Rough figures, taken from calculations and perturbed at random

With approximate HSE06, we obtain for the Ga_Si-O_C complex in 4H-SiC [P63mc] a binding energy (positive if they attract) (Ga_Si(-1) + O_C(+1) → Ga_Si–O_C(0)) of 1.31 eV.
With approximate HSE06, we obtain for N at a site normally held by O with a single C atom replacing O as its nearest neighbour in HfZrO4 [Pc] (an ordered alloy) (remark: a level of C_O–N_O may be missing) a charge-conserving binding energy for C_O(+2) + N_O(-1) → C_O–N_O(+1) of 2.58 eV.
With approximate HSE06, we obtain for one O atom in an interstitial position and the O interstitial side by side in silicon a binding energy associated with O_i(0) + O_i(0) → O_i–O_i(0) of 0.02 eV.
With approximate HSE06, we obtain for a complex of a vacancy left by a missing Si atom and the O vacancy at nearest-neighbour separation in α-quartz SiO2 (remark: v_O–v_Si(-2) may not be converged) a transition level for -1/-2 relative to the VBM of 3.71 eV.
Calculations on the Al_Zn-S_O complex in wurtzite ZnO with approximate HSE06 yield a charge-neutral pair binding energy of -0.54 eV.
With approximate HSE06, we obtain for the nearest-neighbour configuration of Ta occupying one Hf site and Y on the Hf sublattice in monoclinic HfO2 a 0/-1 thermodynamic level (from VBM) of 4.94 eV.
With approximate HSE06, we obtain for Zr on In's site next to interstitial O in c-In2O3 an energy released by the reaction Zr_In(+1) + O_i(0) → Zr_In–O_i(+1) of 0.25 eV.
With approximate HSE06, we obtain for the nearest-neighbour pair of one Si atom in place of a host B atom and a vacant N site in h-BN [P63/mmc] (remark: Si_B–v_N(0) has rearranged away from the named sites) a thermodynamic 0/-1 level above the valence band of 3.94 eV.
Calculations on mobile interstitial C in rock-salt TiN with approximate r2SCAN yield an activation energy for migration (in all three dimensions) of 1.69 eV.
With approximate HSE06, we obtain for Al substituting for Ge immediately neighbouring the F_O substitutional defect in alpha-quartz GeO2 [P3121] (remark: Al_Ge–F_O(-2) is lower with its parts further apart) a binding energy (positive if they attract) (Al_Ge(-1) + F_O(-1) → Al_Ge–F_O(-2)) of -1.15 eV.
With approximate HSE06, we obtain for one H atom in an interstitial position and Mg on the Ti sublattice side by side in rutile (TiO2) (remark: sensitive to the host's soft mode; the host may rearrange around Mg_Ti–H_i(+1)) a fixed-charge binding energy for Mg_Ti(0) + H_i(+1) → Mg_Ti–H_i(+1) of 0.71 eV.
Calculations on an Y_Al substitution beside La in place of one Al atom in α-Al2O3 with approximate HSE06 (remark: some electrons of La_Al–Y_Al(-2) may be the host's own) yield a pair binding energy for a Fermi level at the conduction band's bottom of 0.69 eV.
Calculations on Si on Al's site next to Si on Al's site in rhombohedral LaAlO3 with approximate HSE06 yield a binding energy when E_F lies at the valence band's top of 0.35 eV.
With approximate HSE06, we obtain for F at a site normally held by O with the Si monovacancy as its nearest neighbour in sinoite (Si2N2O) (remark: the host may rearrange around F_O–v_Si(0)) a transition level above valence band (0/-1) of 2.46 eV.
With approximate HSE06, we obtain for the Ta_Sn-V_O pair in rutile SnO2 a binding energy (positive if they attract) (Ta_Sn(+1) + v_O(+2) → Ta_Sn–v_O(+3)) of -0.72 eV.
Calculations on substitutional yttrium on the zirconium sublattice in monoclinic ZrO2 [P21/c] with approximate HSE06 (remark: the host may rearrange around Y_Zr(+1)) yield a transition level above valence band (+1/0) of -0.27 eV.